Surrogate-model predictions

estimated r2SCAN+rVV10 run on Fm-3m TiN(100) on P-3m1 Ag2F(10-10) finished: work of separation W_sep = 1.96 J/m2
estimated r2SCAN+rVV10 run on Pm-3n V3Si(110) on P-3m1 Ti2O(10-10) finished: work of separation W_sep = 4.89 J/m2